Ca3 Ge6 N4 Sb2 (space group P2_1/c, No. 14) / ML-r²SCAN / sub-bandgap reflectance: 0.28
Li7BiO6 (space group R3) / ML-r²SCAN / sub-bandgap reflectance: 0.09
Dy1 Mg1 S4 Y1 (space group Fd-3m, No. 227) / ML-r²SCAN / sub-bandgap reflectance: 0.14
CaAs2O6 (space group C2/c) / ML-r2SCAN and HSE06 / sub-bandgap reflectance: 0.062